Machine-learning estimates for materials that may not exist (not simulated directly).

crystal & space group & functional & visible transmittance T$_{vis}$ at a film thickness of 10 nm [%] \\
\hline
SrMg4Sb2Mo2Ru4 & Pmn21 & ML-r2SCAN & 20 \\
La4AlZn2 & R-3m & ML-r2SCAN & 23 \\
NbGeIr$_{4}$Pd & I$\bar{4}$2m & ML-r2SCAN & 12 \\
NbPt9Al2 & P4/mmm & ML-r2SCAN & 11 \\